Surrogate-model predictions

ML-HSE06 gives a single Mg atom replacing Zr directly beside Sc on the Zr sublattice in zircon, ZrSiO4 a binding energy at E_F = mid-gap of -0.59 eV.
ML-estimated HSE06 gives the Si_Te–V_Te complex in charge state +2 in zinc-blende ZnTe a hopping barrier for long-range diffusion of 1.36 eV.
ML-estimated HSE06 gives Al in place of one Hf atom paired with B replacing a Hf atom in HfZrO4 in Pc (an ordered alloy) a neutral binding energy of 1.27 eV.
surrogate HSE06 gives B replacing a Ge atom next to a Ni_i interstitial in zinc-blende SiGe (an ordered alloy) a fixed-charge binding energy for B_Ge(-1) + Ni_i(0) → B_Ge–Ni_i(-1) of 0.18 eV.
ML-predicted HSE06 gives a complex of an interstitial Cr atom and Be substituting for Ti at nearest-neighbour separation in anatase TiO2 in I41/amd a fixed-charge binding energy (q = +1) of 1.86 eV.
surrogate HSE06 predicts that Be on La's site next to Sc on Al's site in rhombohedral perovskite LaAlO3 (remark: shallow levels aren't counted) has a +3/+2 thermodynamic level (from VBM) of 0.03 eV.
ML-HSE06 predicts that Hf on Al's site next to Mn on Al's site in wurtzite AlN (remark: shallow levels aren't counted) has a ε(+3/+2) above the valence band maximum of 0 eV.
ML-predicted HSE06 predicts that F substituting for O and a single S atom replacing O side by side in hexagonal GeO2 (remark: shallow levels aren't counted) has a ε(+3/+2) − E_V of 0.77 eV.
ML-HSE06 gives a vacant W site beside I in place of one Se atom in 2H-WSe2 in P63/mmc (remark: shallow levels aren't counted) a (-1/-2) level measured from the valence band maximum of 1.04 eV.
ML-HSE06 gives the W_Hf-Co_i complex in HfO2 in Pca21 (remark: shallow levels aren't counted) a ε(-6/-7) referenced to the valence band edge of 6.03 eV.
ML-HSE06 gives the nearest-neighbour pair of a single Ti atom replacing Al and the Fe-on-Al substitution in corundum (Al2O3) (remark: shallow levels aren't counted) an energy of the 0/-1 transition above the valence band top of 4.55 eV.
estimated HSE06 gives the Zn_B substitutional defect paired with Ca at a site normally held by B at nearest-neighbour distance in zinc-blende BAs a fixed-charge binding energy for Ca_B(0) + Zn_B(-1) → Ca_B–Zn_B(-1) of 0.17 eV.
estimated HSE06 predicts that a nearest-neighbor pair of Sc in place of one B atom and a C atom occupying a B site in bulk hexagonal BN has a binding energy for C_B(0) + Sc_B(0) → C_B–Sc_B(0) of 0.72 eV.
estimated HSE06 predicts that O on Si's site next to interstitial Na in silicon has a reaction energy gain for O_Si(-1) + Na_i(+1) → O_Si–Na_i(0) of 1.33 eV.
estimated HSE06 predicts that Al on W's site next to Be on W's site in bulk 2H-WS2 (remark: shallow levels aren't counted) has an energy of the -1/-2 transition above the valence band top of 0.58 eV.
ML-HSE06 gives F on As's site next to Sc on Ga's site in zinc-blende GaAs in F-43m (remark: shallow levels aren't counted) a +2/0 level, VBM-referenced of 0.64 eV.
ML-predicted HSE06 gives substitutional Si on the Sn site adjacent to the O monovacancy in tetragonal rutile SnO2 a pair binding energy for a Fermi level at the valence band's top of 0.37 eV.
estimated r2SCAN predicts that migration of interstitial As in C in Fd-3m (diamond-cubic, charge -1) has a migration enthalpy of 4.53 eV.
ML-estimated r2SCAN predicts that Ti hopping via vacancies in GaSb in F-43m (zinc-blende, on Ga's site, paired with a vacancy of Ga, charge +2) has a migration enthalpy of 1.7 eV.
ML-estimated HSE06 predicts that the +1 state of W atom at an interstitial site in wurtzite GaN has an energy barrier for diffusion (excluding formation) of 1.25 eV.
ML-predicted HSE06 predicts that the Zn_Si-O_i pair in alpha-quartz SiO2 in P3221 has a neutral complex dissociation energy of 2.23 eV.
ML-predicted r2SCAN gives N interstitial carrying total charge -3 in CdTe (zinc-blende) a kinetic barrier to long-range diffusion of 1.36 eV.
ML-estimated HSE06 gives Fe_i carrying total charge +3 in ZrO2 in P42/nmc (tetragonal) a migration barrier of 2.2 eV.
ML-HSE06 gives the nearest-neighbour configuration of one Ag atom in place of a host C atom and S on the C sublattice in 4H-SiC (remark: shallow levels aren't counted) a ε(+3/+2) − E_V of 0.16 eV.
ML-predicted HSE06 predicts that a nearest-neighbor pair of substitutional rhenium on the indium sublattice and lithium at an indium site in zinc-blende InP (remark: shallow levels aren't counted) has a transition level above valence band (0/-1) of 1.13 eV.
ML-predicted r2SCAN gives Sb in interstitial configuration, q = +1 in ZnS in F-43m (zinc-blende) a long-range migration barrier of 0.74 eV.
estimated HSE06 gives the Hf_Ga-Hf_Ga pair in beta-Ga2O3 a neutral complex dissociation energy of -0.32 eV.
surrogate r2SCAN predicts that migration of interstitial F in TiC in Fm-3m (rock-salt) has an activation energy for migration of 2.53 eV.
ML-estimated HSE06 predicts that interstitial Li next to interstitial Na in diamond-cubic Ge in Fd-3m (remark: shallow levels aren't counted) has an energy of the +2/0 transition above the valence band top of 0.62 eV.
estimated HSE06 predicts that a Na atom occupying a Be site paired with a Ni_i interstitial in wurtzite BeO in P63mc has a binding energy for all-neutral constituents of 4.94 eV.
estimated r2SCAN predicts that interstitial He in bcc Nb has a hopping barrier for long-range diffusion of 0.13 eV.
ML-r2SCAN gives F_Se + V_Se complex, q = +1 in ZnSe (zinc-blende) a migration energy of 2.08 eV.